{"compound": "PtV2Se6", "space_group": "C2/m, monoclinic", "method": "ML-r2SCAN+rVV10", "largest intraband plasma frequency [eV]": 2.51}
{"compound": "VNi5Al", "space_group": "P4/mmm, tetragonal", "method": "ML-r²SCAN", "largest intraband plasma frequency [eV]": 2.55}